Estimates, from a fitted model

ML-estimated band-gap energy [eV]:
InAs0.17P0.83 1.2
Na2PrZnP3O7 5.3
Si0.98Ge0.02O2 8.5
Mn0.7Zn0.3GeN2 2.6
Cd3TlS4Cl 2.3
Ba0.4Sr0.6CuTeF (P4/nmm, tetragonal) 2.4
CsPrIn4Te6S2 1.4
Li0.96Cr0.04MgBi 0.30